Estimates, from a fitted model

# ML-estimated atomic volume [Å³]; ML-estimated thermal conductivity [W/(m K)]; ML-estimated bulk modulus [GPa]; ML-estimated linear thermal expansion coefficient [ppm/K]; ML-estimated formation enthalpy [eV/atom]
P2H3Pd2Cl2O2 | 16.49 2.39 16 23.6 -0.9
Fe3.6Co0.4O5 | 10.31 5.8 180 10.7 -1.6
Ga5Al6Tm6PO28 | 11.04 3.34 170 7.6 -3.3
KLiCr2H4N2O6 (P-1) | 11.26 1.57 32 21.7 -1.4
YbSiPd3 | 15.89 14.7 140 13.0 -0.9
CoH6Pd3O10 | 8.74 4.43 90 13.6 -0.8
TeSH9Si3NF4 | 13.85 1.18 10 27.5 -0.9
Li3Eu2B3O9 | 10.39 4.92 90 11.3 -2.9
InFeBF8 | 13.24 1.51 38 17.2 -2.7
TiPRuO | 13.01 8.7 170 9.0 -1.7
AlAg3K6Sb4 | 33.1 0.67 20 31.7 -0.45
FeAs2CIO11 | 13.75 2.51 46 11.3 -1.2
FeIn3C8Se7N5 | 23.8 2.25 14 14.3 0.20
Na2Hf3OF12 | 12.33 1.91 78 15.0 -3.9
Li3AuO2 | 11.43 2.98 63 19.1 -1.5
Al12Er | 17.81 43.6 78 17.3 -0.16
ZrTeAs | 22.3 2.91 90 11.0 -1.0
CoPH4C4.75Pr0.25NO3 | 11.74 2.31 23 17.7 -0.68
Pd3SnSi7 | 17.10 17.3 120 9.4 -0.26
In2Gd2Sr3O9 | 15.03 2.59 120 9.6 -3.0
NiBaSe2 (P4/nmm) | 24.4 1.21 41 17.4 -1.3
Al2Te4O11 | 13.95 2.33 45 12.3 -1.8
SnH6Br4O3 | 16.85 0.97 14 30.7 -1.0
RbIn2Cu3S5 | 21.7 1.12 52 13.4 -0.70
CoSe5ON9H3 | 16.43 1.72 13 25.8 0.23
TiMg2 | 20.6 23.8 59 16.1 -0.01
V3Ba2O7 | 13.61 2.60 110 11.4 -2.9
CsSrBe2B2O6F | 12.54 2.07 63 14.4 -3.0
Bi6Sb9Se4S10O20F65 | 16.36 0.64 16 24.1 -2.0
AlTbSr3P2O11 | 13.15 1.45 110 10.6 -3.4
CaI1.98N0.02O6 | 15.59 1.44 31 25.8 -1.1
CsCrGe2O6 | 14.50 2.66 80 8.4 -2.1